Zr2TaFe(001) surface (#99) was studied in ML-DFT-r2SCAN, where its E_vac − E_F equals 3.46 eV.
Within ML-r2SCAN+rVV10, Ag(100)/1L arsenene is found to have an unrelaxed work of adhesion of 0.82 J/m^2.
Within ML-DFT-r2SCAN, Sc4Mg5In (#12) is found to have a Drude plasma frequency of 2.88 eV.
Cr6Ta2C7 (#225) was studied in ML-DFT-r2SCAN, where its elastic shear modulus equals 176 GPa.